compound & functional & remark & energy of formation per atom [eV/atom] \\
\hline
amorphous Sb26Se74 & ML-r2SCAN+D3 & a learned potential made the glass & -0.06 \\
melt-quenched amorphous Si$_{31}$Mg$_{3.4}$O$_{65.5}$ & ML-r2SCAN & a learned potential made the glass & -2.91 \\
melt-quenched amorphous germanium-antimony-tellurium-selenium (31 at.% Ge, 24 at.% Sb, 23 at.% Te and 22 at.% Se) & ML-r2SCAN+D3 & a learned potential made the glass & -0.01 \\
amorphous Ti64Sr36 oxynitride with 32% N & ML-r2SCAN & a learned potential made the glass & -2.43 \\
melt-quenched amorphous Si$_{18.8}$La$_{11.2}$Sc$_{6.2}$O$_{63.8}$ & ML-r2SCAN & a learned potential made the glass & -3.33 \\
melt-quenched amorphous germanium-antimony-sulfur (10 at.% Ge, 13 at.% Sb and 77 at.% S) & ML-r2SCAN+D3 & a learned potential made the glass & -0.10 \\
amorphous Si88Sr12 oxide & ML-r2SCAN & a learned potential made the glass & -2.96 \\
melt-quenched amorphous germanium-antimony-selenium-sulfur (9 at.% Ge, 14 at.% Sb, 51 at.% Se and 26 at.% S) & ML-r2SCAN+D3 & a learned potential made the glass & -0.08 \\